{"compound": "VTe4O12", "space_group": "No. 1", "method": "ML-r2SCAN meta-GGA", "electron effective mass [electron masses]": 2.35}
{"compound": "Bi2SrHfO6", "space_group": "No. 146", "method": "ML-r2SCAN meta-GGA", "electron effective mass [electron masses]": 1.04}
{"compound": "Rb2CaThO4", "space_group": "P2/m", "method": "ML-r2SCAN meta-GGA", "electron effective mass [electron masses]": 0.64}
{"compound": "Li2SnI4", "space_group": "R-3m", "method": "ML-r2SCAN+rVV10, without spin-orbit coupling, over all directions", "electron effective mass [electron masses]": 0.46}
{"compound": "Ti22Ta2O49", "space_group": "No. 6", "method": "ML-r2SCAN+U", "electron effective mass [electron masses]": 2.8}
{"compound": "Al16Hf7GeO40", "space_group": "Pmm2", "method": "ML-r2SCAN meta-GGA", "electron effective mass [electron masses]": 0.77}
{"compound": "B15H13Br2MnN3", "space_group": "P-1", "method": "ML-r2SCAN+rVV10", "electron effective mass [electron masses]": 13.7}
{"compound": "ordered RbIn3I1.5Br4.5", "space_group": "No. 147", "method": "ML-r2SCAN+rVV10", "electron effective mass [electron masses]": 0.69}
{"compound": "PbAl2Se2S2", "space_group": "No. 166", "method": "ML-r2SCAN+rVV10, without spin-orbit coupling, over all directions", "electron effective mass [electron masses]": 0.46}
{"compound": "rubidium zinc fluoride", "space_group": "No. 140", "method": "ML-r2SCAN meta-GGA", "electron effective mass [electron masses]": 0.47}
{"compound": "Li2Ca2Mg2Mn3F17", "space_group": "No. 31", "method": "ML-r2SCAN+U", "electron effective mass [electron masses]": 12.9}
{"compound": "K4Mn3F12", "space_group": "No. 141", "method": "ML-r2SCAN+U", "electron effective mass [electron masses]": 6.8}
{"compound": "MgFe3Te4", "space_group": "No. 8", "method": "ML-r2SCAN meta-GGA", "electron effective mass [electron masses]": 4.7}
{"compound": "AgNiVO4", "space_group": "No. 14", "method": "ML-r2SCAN meta-GGA", "electron effective mass [electron masses]": 4.9}
{"compound": "Mg2CuCrO6", "space_group": "No. 36", "method": "ML-r2SCAN+U", "electron effective mass [electron masses]": 8.8}
{"compound": "Hf3SnO8", "space_group": "No. 47", "method": "ML-r2SCAN meta-GGA", "electron effective mass [electron masses]": 0.47}